# Approximate values from a learned model

We ran an ML model of the study of adsorption in HSE06 (starting from r²SCAN's structures) on Rh$_{5}$Al$_{4}$P(0001) (R-3m, rhombohedral) and found that its HSE06 adsorption energy of H is -0.38 eV. When the (10-14) surface of Hf2InB (R-3m) is calculated with ML-RPBE, the C adsorption energy (RPBE) is 1.48 eV. We ran ML-r2SCAN on Tb$_{4}$Co$_{2}$C$_{3}$(201) (P2/m, monoclinic) and found that its ΔE$_{ads}$(OOH) at the r²SCAN level is 1.18 eV. We ran an ML model of the study of adsorption in HSE06+D4 (starting from r²SCAN+rVV10's structures) on HgBeSe$_{2}$(001) (P-4m2, tetragonal) and found that its energy of adsorption of CO from the D4-corrected HSE06 hybrid functional is -0.35 eV. When Ni$_{9}$Ge(12-38) (R-3m, rhombohedral) is calculated with ML-RPBE, the S adsorption energy (RPBE) is -1.84 eV. We ran ML-RPBE on RhCoGa(210) (Pnma, orthorhombic) and found that its N adsorption energy (RPBE) is 0.16 eV. When SmAuAs(10-14) (P6$_{3}$/mmc, hexagonal) is calculated with an ML model of the study of adsorption in HSE06 (starting from r²SCAN's structures), the HSE06 adsorption energy of H is -0.54 eV. We ran ML-RPBE on LiMg$_{14}$AlO$_{16}$(211) (P4/mmm, tetragonal) and found that its H adsorption energy (RPBE) is 0.32 eV. When NaLaMo$_{2}$O$_{8}$(102) (I-4, tetragonal) is calculated with an ML model of the study of adsorption in HSE06 (starting from r²SCAN's structures), the energy of adsorption of H$_{2}$O from the Heyd–Scuseria–Ernzerhof (HSE06) functional is -0.96 eV. We ran an ML model of the study of adsorption in HSE06+D4 (starting from r²SCAN's structures) on CaNiCu$_{11}$(010) (C2/m, monoclinic) and found that its HSE06-D4 E$_{ad}$ of H is -0.69 eV. We ran an ML model of the study of adsorption in HSE06+D4 (starting from r²SCAN's structures) on La$_{5}$Rh$_{2}$Pt$_{2}$(100) (Cmce, orthorhombic) and found that its energy of adsorption of H$_{2}$O from the D4-corrected HSE06 hybrid functional is -0.80 eV. When the (0001) surface of Ba2PdAuBi2 (P-6m2) is calculated with ML-r2SCAN, the oxygen adsorption energy calculated with the r²SCAN functional is -0.45 eV.